Crystal & Space group & Method & Unscreened plasma energy of free electrons [eV] \\
\hline
Sc2Mg2Ru & I4/mmm & ML-DFT-r2SCAN & 4.39 \\